Estimated by a model fitted to DFT

Q: What does ML-estimated r²SCAN+rVV10 give for the P2_13 RhSi(100)/P-3m1 SiTe2(10-10) interface?
A: The work of separation (WoS) is 1.23 J m⁻².

Q: What does ML-estimated r²SCAN+rVV10 give for the Pnma MoO3(100)/R-3m NaN3(01-12) interface?
A: The work of separation (WoS) is 0.37 J m⁻².

Q: What does ML-estimated r²SCAN+rVV10 give for F-43m ZrCoBi(110) on Pm-3m Mg3NF3(100)?
A: The work of separation (WoS) is 0.95 J m⁻².

Task: estimate the ML-estimated r²SCAN+rVV10 result for the P4_2/mnm RuO2(110)/P4/mmm FePt(100) interface.
Answer: work of separation (WoS) 2.8 J m⁻²